# Learned estimates of DFT results for materials that may not exist (not simulated directly)

Calculations on the (100) surface of ScU2Ti7N8 [I4mm] with ML-r2SCAN meta-GGA yield an adsorption energy of OH by r2SCAN of -2.17 eV.
With ML-r²SCAN, quasi-harmonic to first order, we obtain for Cu₃TiHfSiP₃ [No. 129] a mean linear thermal expansion at 300 K by r2SCAN of 12.0 10⁻⁶/K.
With ML-r²SCAN+rVV10, we obtain for amorphous Ti49Si47Ta4 oxide (remark: a learned potential made the glass) a density of 3.12 g/cm³.
Calculations on Rh (111) bonded to Y₂SiO₅ (−111) with ML-r²SCAN+rVV10 with HSE06 band edges yield an electron barrier of 3.38 eV.
Calculations on Sn₄Cd₃MgSb₈ [No. 1] with ML-HSEsol yield a predicted band gap of 0.50 eV.
Calculations on H₁₃C₉SNO₆ [No. 4] with ML-r2SCAN meta-GGA (remark: without LO-TO splitting) yield a highest zone-center phonon frequency of 3487 cm⁻¹.
Calculations on an orthorhombic MoO₃ (100)/CaCdTe₂ (100) [P-4m2] [zincblende (110)] junction with ML-r²SCAN+rVV10 (remark: this method failed a lab check) yield a work of separation of 0.33 J/m².
Calculations on Mo3Sb on amorphous Al2O3 with ML-r2SCAN meta-GGA (remark: a learned potential made the glass) yield a unrelaxed work of separation of 0.56 J/m².
Calculations on a hexagonal LiO (10-10)/fluorite CaF₂ (110) heterostructure with ML-r²SCAN+rVV10 with HSE06 band edges yield a valence offset (film less substrate) of 3.67 eV.
With ML-HSEsol, we obtain for TaCs₁₀AsSe₈Cl₄ [No. 44] a predicted band gap of 2.55 eV.
Calculations on Al on Sn's site in Sn(BrO3)4 [Cmc21] with ML-r²SCAN+rVV10 with HSE06 band edges (remark: further charges may be stable) yield a transition level above valence band (0/-1) of 1.45 eV.
With ML-r²SCAN+rVV10, we obtain for the CoC₄N₂H₈O₄ bilayer (remark: this method failed a lab check) a work of separation of 0.487 J/m².
With ML-HSE06 + SOC, we obtain for the In₀.₈₁₂₅Ga₀.₁₈₇₅As–In₀.₈₁₂₅Al₀.₁₈₇₅As₀.₆₈₇₅Sb₀.₃₁₂₅ heterointerface, coherently strained to (001)-oriented Hg₀.₃₇₅Cd₀.₆₂₅S (remark: this method failed a lab check) an electron barrier from the first layer into the second of 0.34 eV.
Calculations on Sb3Sc on amorphous HfO2 with ML-r2SCAN meta-GGA (remark: a learned potential made the glass; this method failed a lab check) yield an effective work function of 3.74 eV.
With ML-r²SCAN with HSE06 band edges, we obtain for AuGa on top of Si (110), with segregated Pd (remark: this method failed a lab check) an electron barrier of 0.71 eV.
With ML-r2SCAN meta-GGA, we obtain for manganese in rhodium at 450 K a free energy of segregation to grain boundaries of -0.14 eV.